Surrogate-model predictions

Tungsten interstitial migration in HfO2 in P21/c (monoclinic, 6+ charge state) was studied in estimated r²SCAN, where its migration barrier equals 2.44 eV.

The Ga_Ge–O_i center in diamond-cubic Ge in Fd-3m was studied in ML-predicted HSE06, where its association energy ((Ga_Ge-O_i)′ from Ga_Ge′ + O_i^×, positive = bound) equals 0.12 eV.

Within surrogate HSE06, Hf on Al's site next to K on Al's site in alpha-Al2O3 in R-3c (remark: shallow levels aren't counted) is found to have a (2+/+) charge transition level above the VBM of 0.29 eV.

Within ML-HSE06, the Hf_Si–V_N center in sinoite (Si2N2O) (remark: shallow levels aren't counted) is found to have a (-/2-) charge transition level above the VBM of 5.85 eV.

Ge on Si's site next to a vacancy of Si in 3C-SiC in F-43m was studied in ML-predicted HSE06, where its association energy ((Ge_Si-V_Si)^× from Ge_Si^× + V_Si^×, positive = bound) equals -0.03 eV.

The Zn_Zr–V_Zr center in ordered Hf0.5Zr0.5O2 in Pc (modeled as an ordered alloy) was studied in ML-HSE06 (remark: shallow levels aren't counted), where its (0/-) charge transition level above the VBM equals 1.33 eV.

The W_Zn–O_i center in cubic ZnSe was studied in ML-HSE06, where its association energy (Fermi level at the conduction band minimum, positive = bound) equals 0.27 eV.

Within surrogate HSE06, the Si_Ga–N_i center in monoclinic Ga2O3 is found to have an association energy (Fermi level at the conduction band minimum, positive = bound) of 0.71 eV.

The C_N–W_Ga center in α-GaN was studied in surrogate HSE06, where its association energy ((C_N-W_Ga)^× from C_N′ + W_Ga^•, positive = bound) equals 1.04 eV.

Within ML-r²SCAN, gallium interstitial migration in AlAs in F-43m (zinc-blende, 3+ charge state) is found to have a migration barrier of 1.17 eV.

Au migration by the interstitial mechanism in BAs in F-43m (zinc-blende, charge +1) was studied in ML-predicted r²SCAN, where its migration barrier equals 1.24 eV.

Mg on Zr's site next to interstitial Cu in monoclinic ZrO2 in P21/c was studied in ML-HSE06 (remark: shallow levels aren't counted), where its (-/3-) charge transition level above the VBM equals 5.02 eV.

Within ML-HSE06, zirconium interstitial migration in GaP in F-43m (zinc-blende, 4+ charge state) is found to have a migration barrier of 2.41 eV.

Li on Zn's site next to Y on Zn's site in wurtzite ZnO in P63mc was studied in surrogate HSE06, where its association energy (Fermi level in the middle of the gap, positive = bound) equals 0.62 eV.

Within ML-HSE06, Ca on Si's site next to Y on Si's site in beta-Si3N4 in P63/m is found to have an association energy ((Ca_Si-Y_Si)′′′ from Ca_Si′′ + Y_Si′, positive = bound) of -0.98 eV.

Ca migration by the interstitial mechanism in Y3Al5O12 in Ia-3d (garnet, charge +2) was studied in surrogate r²SCAN, where its migration barrier equals 0.91 eV.

The Mg_Ti–Sc_Ti center in rutile (TiO2) was studied in ML-predicted HSE06, where its association energy ((Mg_Ti-Sc_Ti)′′′ from Mg_Ti′′ + Sc_Ti′, positive = bound) equals -0.17 eV.

The P_In–V_O center in cubic In2O3 was studied in ML-HSE06, where its association energy ((P_In-V_O)^•• from P_In^• + V_O^•, positive = bound) equals 1.17 eV.

Within estimated HSE06, the Sb_Sn–Cu_i center in rutile SnO2 (remark: shallow levels aren't counted) is found to have a (3+/2+) charge transition level above the VBM of 1.07 eV.

The Fe_i–H_i center in ZB GaAs was studied in ML-estimated HSE06 (remark: shallow levels aren't counted), where its (0/-) charge transition level above the VBM equals 1.28 eV.

The Al_Ga–K_Ga center in CuAu-type In0.5Ga0.5As (modeled as an ordered alloy) was studied in ML-HSE06 (remark: shallow levels aren't counted), where its (-/2-) charge transition level above the VBM equals 0.41 eV.

Within ML-estimated HSE06, the Mg_La–P_O center in hexagonal La2O3 in P-3m1 is found to have an association energy ((Mg_La-P_O)^× from Mg_La′ + P_O^•, positive = bound) of 1.07 eV.

Pd migration by the interstitial mechanism in Sc2O3 in Ia-3 (bixbyite, charge +4) was studied in estimated HSE06, where its migration barrier equals 2.21 eV.

Te migration by the interstitial mechanism in MgO in Fm-3m (rock-salt, charge +6) was studied in surrogate r²SCAN, where its migration barrier equals 4.23 eV.